- Co-Sc-Mo metallic glass (27 at.% Sc and 6 at.% Mo, balance Co): ML-DFT-r2SCAN (remark: a learned potential made the glass) density 6.78 g/cm³
- Cu6PS5Br [R3c]: ML-DFT-r2SCAN bulk modulus 76 GPa
- FeP2O6 [C2/c], iron-on-phosphorus antisite (Fe_P): ML-r2SCAN with HSE06 band edges (remark: further charges may be stable) transition level above valence band (0/-1) 1.62 eV
- Li3TaMg2O6 [C2/m]: ML-DFT-r2SCAN mean electron mass 1.67 m_e
- MgGe2O5 [P-1], chlorine-for-oxygen substitution (Cl_O), at the allowed chemical potentials that minimize its formation energy: ML-r2SCAN with HSE06 band edges (remark: further charges may be stable) formation energy with Fermi level in mid gap 1.60 eV
- LaN(100)/RbLaSe2(10-14) heterostructure: ML-r2SCAN+rVV10 with HSE06 band edges valence offset (film less substrate) 0.91 eV
- WSe2 [R3m], selenium-on-tungsten antisite (Se_W): ML-DD-RSH-CAM (remark: further charges may be stable) transition level above valence band (+1/0) 0.08 eV
- RhIr2Te6 [C2/m]: ML-DFT-r2SCAN predicted band gap 0.00 eV
- Y3NbO7 [C222_1], yttrium diffusion via vacancies, ion charge: 3, path: the easiest: ML-HSE06 on a learned potential's paths migration barrier 2.22 eV
- Zr2V2N3 [C2/m], (100) slab: ML-DFT-r2SCAN adsorption energy of O by r2SCAN -2.81 eV
- Mg14VSn [Amm2], neutral vanadium vacancy (Vac_V), V-rich limit: ML-DFT-r2SCAN defect formation energy 0.45 eV
- La3NI3 [P2_1/m], (011) slab: ML-DFT-r2SCAN work function 3.00 eV
- Sr4ZrGa2Ge11Ir6 [P-4m2]: ML-DFT-r2SCAN bulk modulus 112 GPa
- In0.125Al0.875N/In0.0625Al0.3125Ga0.625N heterojunction on GaN(0001): ML-HSE06 with spin–orbit coupling (remark: this method failed a lab check) electron barrier from the first layer into the second -0.48 eV
- Ba6Ru3O14 [P3]: ML-DFT-HSE06 electronic permittivity 3.98
- Mn10Nb5Tl2Fe3O30 [R-3]: ML-DFT-HSE06 predicted band gap 2.29 eV